Task: estimate the ML-r2SCAN+rVV10 result for a-AsSbTe (atomic ratio As:Sb:Te = 29:24:47) (remark: a learned potential made the glass).
Answer: mass per unit volume 5.6 g/cm3

Q: What does ML-r²SCAN give for FeCrP amorphous alloy (atomic ratio Fe:Cr:P = 85:3:12) (remark: a learned potential made the glass)?
A: The mass per unit volume is 7.3 g/cm3.

Task: estimate the ML-r2SCAN+rVV10 result for amorphous Si66Ca21Mo13 oxynitride with 30% N (remark: a learned potential made the glass).
Answer: mass per unit volume 3.1 g/cm3

Task: estimate the ML-r2SCAN+rVV10 result for amorphous Zn79Ga12Zr9 oxide (remark: a learned potential made the glass).
Answer: mass per unit volume 5.5 g/cm3

Q: What does ML-r2SCAN+rVV10 give for a-Si₂₀.₈W₉.₄O₆₉.₈ (remark: a learned potential made the glass)?
A: The mass per unit volume is 3.5 g/cm3.

Task: estimate the ML-r²SCAN result for amorphous Fe-B-Co-Ta (27 at.% B, 23 at.% Co and 3 at.% Ta, balance Fe) (remark: a learned potential made the glass).
Answer: mass per unit volume 8.0 g/cm3

Task: estimate the ML-r²SCAN result for CoGaHf amorphous alloy (atomic ratio Co:Ga:Hf = 46:34:20) (remark: a learned potential made the glass).
Answer: mass per unit volume 10.3 g/cm3

Task: estimate the ML-r2SCAN+rVV10 result for a-Si₁₈.₂Ga₁₈.₂O₆₃.₆ (remark: a learned potential made the glass).
Answer: mass per unit volume 3.4 g/cm3

Q: What does ML-r²SCAN give for amorphous Co83Ta11W6 (remark: a learned potential made the glass)?
A: The mass per unit volume is 11.1 g/cm3.

Q: What does ML-r2SCAN+rVV10 give for a-Zn₁₉Ga₉.₉Si₇.₄Sn₅O₅₈.₇ (remark: a learned potential made the glass)?
A: The mass per unit volume is 5.0 g/cm3.

Task: estimate the ML-r²SCAN result for TiTaZr amorphous alloy (atomic ratio Ti:Ta:Zr = 80:13:7) (remark: a learned potential made the glass).
Answer: mass per unit volume 6.4 g/cm3

Task: estimate the ML-r2SCAN+rVV10 result for a-In₂₁.₂Hf₁₁.₈W₂.₉O₆₄.₁ (remark: a learned potential made the glass).
Answer: mass per unit volume 7.8 g/cm3

Q: What does ML-r2SCAN+rVV10 give for amorphous Nb30Sb14Se56 (remark: a learned potential made the glass)?
A: The mass per unit volume is 5.5 g/cm3.

Q: What does ML-r²SCAN give for AlZrTaB amorphous alloy (atomic ratio Al:Zr:Ta:B = 55:26:8:11) (remark: a learned potential made the glass)?
A: The mass per unit volume is 5.4 g/cm3.

Q: What does ML-r2SCAN+rVV10 give for amorphous Sc78Nb16Ta6 oxide (remark: a learned potential made the glass)?
A: The mass per unit volume is 4.5 g/cm3.

Task: estimate the ML-r2SCAN+rVV10 result for a-Al₂₆.₈Hf₁₁.₅O₅₈.₆N₃.₁ (remark: a learned potential made the glass).
Answer: mass per unit volume 5.6 g/cm3

Task: estimate the ML-r2SCAN+rVV10 result for a-AsTe (atomic ratio As:Te = 53:47) (remark: a learned potential made the glass).
Answer: mass per unit volume 5.3 g/cm3

Task: estimate the ML-r2SCAN+rVV10 result for amorphous B45Te37Hf18 oxide (remark: a learned potential made the glass).
Answer: mass per unit volume 5.0 g/cm3

Task: estimate the ML-r2SCAN+rVV10 result for amorphous Sn81Li19 oxide (remark: a learned potential made the glass).
Answer: mass per unit volume 6.1 g/cm3

Task: estimate the ML-r2SCAN+rVV10 result for a-GeTeS (atomic ratio Ge:Te:S = 27:48:25) (remark: a learned potential made the glass).
Answer: mass per unit volume 4.6 g/cm3

Task: estimate the ML-r²SCAN result for CoFeB amorphous alloy (atomic ratio Co:Fe:B = 46:33:21) (remark: a learned potential made the glass).
Answer: mass per unit volume 7.9 g/cm3

Q: What does ML-r2SCAN+rVV10 give for amorphous Ta39Te25S36 (remark: a learned potential made the glass)?
A: The mass per unit volume is 8.3 g/cm3.

Task: estimate the ML-r2SCAN+rVV10 result for a-B₂₇.₉Si₄.₈Ta₄.₅O₆₂.₈ (remark: a learned potential made the glass).
Answer: mass per unit volume 2.8 g/cm3

Task: estimate the ML-r2SCAN+rVV10 result for a-YGaZrSe (atomic ratio Y:Ga:Zr:Se = 25:16:13:46) (remark: a learned potential made the glass).
Answer: mass per unit volume 5.3 g/cm3

Q: What does ML-r2SCAN+rVV10 give for a-Sn₂₀Ga₁₂.₂Zn₄.₈O₆₃ (remark: a learned potential made the glass)?
A: The mass per unit volume is 6.2 g/cm3.

Task: estimate the ML-r2SCAN+rVV10 result for amorphous Si70B21P9 oxynitride with 32% N (remark: a learned potential made the glass).
Answer: mass per unit volume 2.4 g/cm3

Task: estimate the ML-r2SCAN+rVV10 result for a-Zn₃₆.₅Al₈.₅Ba₇.₉O₂₇.₄N₁₉.₈ (remark: a learned potential made the glass).
Answer: mass per unit volume 5.1 g/cm3

Task: estimate the ML-r2SCAN+rVV10 result for amorphous Zn52B38Ga10 oxide (remark: a learned potential made the glass).
Answer: mass per unit volume 4.2 g/cm3

Q: What does ML-r2SCAN+rVV10 give for a-GeAsTe (atomic ratio Ge:As:Te = 10:14:76) (remark: a learned potential made the glass)?
A: The mass per unit volume is 5.5 g/cm3.

Q: What does ML-r2SCAN+rVV10 give for amorphous Sb71B29 oxide (remark: a learned potential made the glass)?
A: The mass per unit volume is 5.0 g/cm3.

Task: estimate the ML-r2SCAN+rVV10 result for amorphous Sc37Ni36Si27 oxide (remark: a learned potential made the glass).
Answer: mass per unit volume 3.8 g/cm3

Q: What does ML-r2SCAN+rVV10 give for a-Al₂₁.₆B₁₈.₄O₆₀ (remark: a learned potential made the glass)?
A: The mass per unit volume is 2.6 g/cm3.